A: LuSi2Mo2 has an ML-estimated Debye temperature of 386 kelvin.
A: BaPdIn3 has an ML-estimated Debye temperature of 179 kelvin.
A: Yb3Rh2Ge3 has an ML-estimated Debye temperature of 205 kelvin.
A: Tl2Se3 has an ML-estimated Debye temperature of 130 kelvin.
A: TiBiRu2 (Fm-3m) has an ML-estimated Debye temperature of 297 kelvin.
A: YbAlCu2 has an ML-estimated Debye temperature of 259 kelvin.